{"compound": "Li₅RhZn₂", "space_group": "P4₁2₁2", "system": "(201) surface", "method": "ML-RPBE", "adsorption energy of CH3 by RPBE [eV]": 0.66}
{"compound": "Sn₂Bi₂Te₅", "space_group": "P3̄m1", "system": "(0001) surface", "method": "ML-RPBE", "adsorption energy of H by RPBE [eV]": 1.27}
{"compound": "HoB₄", "space_group": "P4/mbm", "system": "(221) surface", "method": "ML-RPBE", "adsorption energy of N by RPBE [eV]": -1.40}
{"compound": "CoIr₃", "space_group": "Pm3̄m", "system": "(111) surface", "method": "ML-RPBE", "adsorption energy of OH by RPBE [eV]": 0.43}
{"compound": "Ba₂Au₄Li₃", "space_group": "Cmce", "system": "(111) surface", "method": "ML-RPBE", "adsorption energy of H by RPBE [eV]": -0.18}
{"compound": "Zr₂TiN", "space_group": "Immm", "system": "(123) surface", "method": "an ML model of the study of adsorption in HSE06 (starting from r2SCAN's structures)", "adsorption energy of H by HSE06 [eV]": -1.15}
{"compound": "SrCu2Zn3", "space_group": "P6/mmm", "system": "(10-12) surface", "method": "ML-BEEF-vdW, on RPBE's structures", "adsorption energy of H by BEEF-vdW [eV]": -0.20}
{"compound": "Y₃Hf₂Ga₃O₁₃", "space_group": "R32", "system": "(011̄2) surface", "method": "an ML model of the study of adsorption in HSE06 (starting from r2SCAN's structures)", "adsorption energy of H2O by HSE06 [eV]": -1.20}